crystal	symmetry	case	method	result
orthorhombic Ga3AsS3	No. 17	-	ML-r²SCAN+rVV10	estimated band gap 1.5 eV
tetragonal Mg4NbPt5	No. 123	neutral vacant Nb site, Nb-rich growth conditions	ML-r2SCAN	formation energy 2.1 eV